{"compound": "Ca7Nb2Ge14O26", "space_group": "Pnma", "system": "(010) surface, from the bulk band edges", "method": "ML-DFT-HSE06", "IP [eV]": 5.2}
{"compound": "Sr2Al2O5", "space_group": "Ima2", "system": "(010) surface, from the bulk band edges", "method": "ML-r2SCAN+rVV10", "IP [eV]": 5.9}
{"compound": "Y6TeS12", "space_group": "R-3", "system": "(01-12) surface, from the bulk band edges", "method": "ML-DFT-HSE06", "IP [eV]": 5.9}
{"compound": "trigonal BiZrTaO6(10-10) slab", "space_group": "P-31c", "system": "from the bulk band edges", "method": "ML-DFT-r2SCAN", "IP [eV]": 5.4}
{"compound": "orthorhombic TiO2(CO2)", "space_group": "Amm2", "system": "(010) facet, from the bulk band edges", "method": "ML-r2SCAN+rVV10", "IP [eV]": 8.2}
{"compound": "Na3La2(BS3)3", "space_group": "Amm2", "system": "(010) surface, from the bulk band edges", "method": "ML-DFT-r2SCAN", "IP [eV]": 5.2}
{"compound": "orthorhombic Cs2GeAs2(120) slab", "space_group": "Ibam", "system": "from the bulk band edges", "method": "ML-DFT-r2SCAN", "IP [eV]": 2.3}
{"compound": "orthorhombic CdTa2O6(011) slab", "space_group": "Pnma", "system": "from the bulk band edges", "method": "ML-DFT-HSE06", "IP [eV]": 7.6}
{"compound": "C9H10AsNO4", "space_group": "P-1", "system": "(01-1) surface, from the bulk band edges", "method": "ML-r2SCAN+rVV10", "IP [eV]": 6.1}
{"compound": "tetragonal PbO(001) slab", "space_group": "I4/m", "system": "from the bulk band edges", "method": "ML-DFT-HSE06", "IP [eV]": 5.2}
{"compound": "triclinic Rb2Pu3VZnFeO15(10-1) slab", "space_group": "P-1", "system": "from the bulk band edges", "method": "ML-DFT-HSE06", "IP [eV]": 6.5}
{"compound": "monoclinic CaLaFeSe4(001) slab", "space_group": "P21/m", "system": "from the bulk band edges", "method": "ML-DFT-HSE06", "IP [eV]": 4.3}
{"compound": "monoclinic Sb2OF8(100) slab", "space_group": "C2/c", "system": "from the bulk band edges", "method": "ML-DFT-HSE06", "IP [eV]": 11.6}
{"compound": "KCr(SO4)2", "space_group": "C2/m", "system": "(100) surface, from the bulk band edges", "method": "ML-r2SCAN+U", "IP [eV]": 8.5}
{"compound": "trigonal ordered In0.5Ga0.5MoO4(0001) slab", "space_group": "P-3m1", "system": "from the bulk band edges", "method": "ML-r2SCAN+U", "IP [eV]": 7.0}
{"compound": "orthorhombic Li5Mn7O16(110) slab", "space_group": "Pnnm", "system": "from the bulk band edges", "method": "ML-DFT-HSE06", "IP [eV]": 6.9}
{"compound": "orthorhombic Zr3O3N2(110) slab", "space_group": "Cmcm", "system": "from the bulk band edges", "method": "ML-DFT-HSE06", "IP [eV]": 6.2}
{"compound": "orthorhombic BaHg2SiTe4(010) slab", "space_group": "I222", "system": "from the bulk band edges", "method": "ML-DFT-HSE06", "IP [eV]": 5.2}
{"compound": "In2S3", "space_group": "I41/amd", "system": "(110) surface, from the bulk band edges", "method": "ML-DFT-r2SCAN", "IP [eV]": 6.5}
{"compound": "orthorhombic SrLaYScO5Cl(010) slab", "space_group": "Pcca", "system": "from the bulk band edges", "method": "ML-DFT-r2SCAN", "IP [eV]": 6.1}
{"compound": "monoclinic LiV8O12(11-1) slab", "space_group": "Cc", "system": "from the bulk band edges", "method": "ML-r2SCAN+U", "IP [eV]": 3.8}
{"compound": "orthorhombic C12H8CdN10S2(100) slab", "space_group": "Aea2", "system": "from the bulk band edges", "method": "ML-DFT-HSE06", "IP [eV]": 6.3}
{"compound": "tetragonal CaZr2WO8(103) slab", "space_group": "I-42m", "system": "from the bulk band edges", "method": "ML-DFT-HSE06", "IP [eV]": 8.3}
{"compound": "rhombohedral Na3CuO2(11-20) slab", "space_group": "R-3m", "system": "from the bulk band edges", "method": "ML-DFT-HSE06", "IP [eV]": 2.9}
{"compound": "PON", "space_group": "P21/c", "system": "(001) surface, from the bulk band edges", "method": "ML-DFT-r2SCAN", "IP [eV]": 9.1}
{"compound": "In2AsP", "space_group": "I-42d", "system": "(103) surface, from the bulk band edges", "method": "ML-DFT-HSE06", "IP [eV]": 5.3}
{"compound": "triclinic C12H36AgTeI12N4(001) slab", "space_group": "P-1", "system": "from the bulk band edges", "method": "ML-r2SCAN+rVV10", "IP [eV]": 5.2}
{"compound": "Y2GeO5", "space_group": "C2/c", "system": "(20-1) surface, from the bulk band edges", "method": "ML-DFT-r2SCAN", "IP [eV]": 6.9}
{"compound": "cubic TlCuTeS3(100) slab", "space_group": "P213", "system": "from the bulk band edges", "method": "ML-r2SCAN+rVV10", "IP [eV]": 5.2}
{"compound": "monoclinic LiGaGe2O6(110) slab", "space_group": "C2/c", "system": "from the bulk band edges", "method": "ML-DFT-HSE06", "IP [eV]": 9.1}
{"compound": "orthorhombic LaRhO3(100) slab", "space_group": "Pnma", "system": "from the bulk band edges", "method": "ML-DFT-HSE06", "IP [eV]": 5.4}
{"compound": "NaB3O5", "space_group": "Pna21", "system": "(100) surface, from the bulk band edges", "method": "ML-DFT-HSE06", "IP [eV]": 8.7}